Estimates, from a fitted model

For each compound: ML-estimated elastic constant c13 [GPa]; ML-estimated bulk modulus [gigapascals]; ML-estimated shear modulus [GPa]
BaH2S2 is 14.7 21.1 10.4
K5 O4 Tl1 is 22.0 37.5 15.4
Yb0.1Lu0.9 (P63/mmc) is 26.3 43.1 24.4
Mg2 Nb1 is 39.3 77 40.5
H2 O2 Sr1 is 10.4 31.8 19.6
Gd0.8La0.2Cl3 is 25.4 38.9 15.6
Al1 Ga1 (P4/mmm) is 53 66 26.3
Ca0.03Sr0.97O1.968 is 38.3 85 42.0
O6 Sc3 Y1 is 118 177 87